amorphous Hf36Zr33Nb31 oxide / ML-r2SCAN (remark: a learned potential made the glass) / total dielectric constant (electronic + ionic): 21.6
Ca2MgGa2O6 in C2, #5 / ML-HSE06 / predicted band gap E_g: 4.75 eV
BNbO4(130) slab in C2/c, #15, from the bulk band edges / ML-HSE06 / ionization potential: 8.89 eV
W2Co3Ga(10-12) slab in P6_3/mmc, #194 / ML-r2SCAN / electron work function: 4.39 eV
In0.5625Al0.4375As0.875Sb0.125/GaPSb (87.5% Sb) heterojunction (substrate: In0.625Al0.375As(001)) / ML-HSE06 with spin–orbit coupling (remark: this method failed a lab check) / conduction band offset of GaP0.125Sb0.875 with respect to In0.5625Al0.4375As0.875Sb0.125: 0.40 eV
β-(Al0.625Ga0.375)2O3/β-Ga2O3 heterojunction (substrate: β-Al0.5In0.5GaO3(010)) / an ML model of a dielectric-dependent hybrid with spin–orbit coupling (remark: this method failed a lab check) / valence band offset of β-Al1.25Ga0.75O3 with respect to β-Ga2O3: -0.08 eV
LaCu2In2 in C2/m, #12 / ML-HSE06 / predicted band gap E_g: 0.00 eV
SrAlGeN3(100) slab in P2_1, #4 / ML-r2SCAN / surface formation energy: 1.38 J m⁻²
Ga2SnS4 in Pnma, #62 / ML-r2SCAN / effective mass of holes: 1.17 m_0
Tm2Te4Se11 in C2/c, #15 / ML-r²SCANh / ε_s: 34.9
GaUCl6 in C2/m, #12 / ML-r²SCAN+rVV10 / formation energy per atom: -1.70 eV/atom
interface between VCa and hafnium oxide / ML-r2SCAN (remark: a learned potential made the glass) / unrelaxed work of separation: 2.90 J m⁻²
Fm-3m Rb2O(111) on I-42d CuGaSe2(110) / ML-r²SCAN+rVV10 with HSE06 band edges / valence band offset of Rb2O with respect to CuGaSe2: 0.71 eV
silicon aluminum magnesium lanthanum oxynitride glass (Si0.43Al0.37Mg0.13La0.07O1.506N0.096) / an ML model of a learned potential / mass density ρ_m: 2.95 g/cc
MnPt2Al3 in P4/mmm, #123 / ML-r2SCAN / formation energy per atom: -0.81 eV/atom
mullite-type Bi2Al4O9(001)/trigonal boron oxide (01-11) heterojunction / ML-r²SCAN+rVV10 with HSE06 band edges / valence band offset of Bi2Al4O9 with respect to B2O3: 2.54 eV
Ca5In2Se6 in R-3m, #166 / ML-r2SCAN / compression modulus: 39.7 GPa
ScTbS3 in Cmc2_1, #36, Mg_Sc / ML-r²SCAN+rVV10 with HSE06 band edges (remark: further charges may be stable; 4f levels left out) / acceptor level (0/−) above E_v: 0.09 eV
Ce5Sn3O16 in C222, #21 / ML-HSE06 / predicted band gap E_g: 3.42 eV
Nb3Os on ZnO(000-1) / ML-r²SCAN with HSE06 band edges (remark: this method failed a lab check) / φ_Bn: 0.17 eV
CuMg(TeO4)2 in P2_1/c, #14 / ML-r²SCAN and HSE06 / ε_s: 9.8
amorphous Ta64Si30Al6 oxide / ML-r2SCAN (remark: a learned potential made the glass) / energy of formation per atom: -2.93 eV/atom
Ru3Ir in Pm-3m, (111) surface / ML-r2SCAN / electron work function: 5.19 eV
In0.875Ga0.125As0.8125Sb0.1875/AlAsSb (31.25% Sb) heterojunction (substrate: InAs0.8125P0.1875(001)) / ML-HSE06 with spin–orbit coupling (remark: this method failed a lab check) / conduction band offset of AlAs0.6875Sb0.3125 with respect to In0.875Ga0.125As0.8125Sb0.1875: 0.89 eV
tricalcium silicate in P6_3mc, #186 / ML-HSE06 / predicted band gap E_g: 4.31 eV
cubic carbon(111)/orthorhombic cesium peroxide (011) heterojunction / ML-r²SCAN+rVV10 with HSE06 band edges / valence band offset of C with respect to CsO: -1.54 eV
sillenite Bi12GeO20, vanadium substitutional on germanium, optimal growth conditions for forming the defect / ML-r²SCAN with HSE06 band edges (remark: further charges may be stable) / formation energy with the Fermi level at midgap: -1.03 eV
glassy Ni–Co–B (37 at.% Ni, 34 at.% Co and 29 at.% B) / ML-r2SCAN (remark: a learned potential made the glass) / material density: 8.12 g/cc
LaSc2Ge2(112) slab in I4/mmm, #139 / ML-r2SCAN / electron work function: 3.61 eV
molybdenum disilicide (110) contact to ML zirconium diselenide / ML-r²SCAN+rVV10 / unrelaxed work of separation W_sep: 0.90 J m⁻²
Sr0.46Al0.27Si0.27Ox glass / an ML model of a learned potential / mass density ρ_m: 3.56 g/cc
CuSeO in C2/m, #12 / ML-r2SCAN / predicted band gap E_g: 0.00 eV